Estimated by a model fitted to DFT

{"compound": "3C-SiC", "space_group": "F-43m", "system": "Au on C's site next to B on C's site", "method": "estimated HSE06", "binding energy (positive if they attract) (between neutral defects) [eV]": 1.37}
{"compound": "β-Si3N4", "space_group": "P63/m", "system": "Mg on Si's site next to Y on Si's site", "method": "ML-predicted HSE06", "binding energy (positive if they attract) (Mg_Si(-1) + Y_Si(-1) → Mg_Si–Y_Si(-2)) [eV]": -0.07}